Machine-learning estimates, not calculations

With ML-estimated HSE, we obtain for cobalt interstitial migration in 3C-SiC [F-43m] (q = +2) a migration barrier of 2.51 eV. Calculations on Lu migration by the vacancy mechanism in HfO2 [Pca21] (polar orthorhombic, on Hf's site, paired with a vacancy of Hf, charge -5) with ML-estimated r²SCAN yield a migration barrier of 2.93 eV. With ML-estimated r²SCAN, we obtain for bromine interstitial migration in zinc telluride (ZnTe) (q = +1) a migration barrier of 0.66 eV.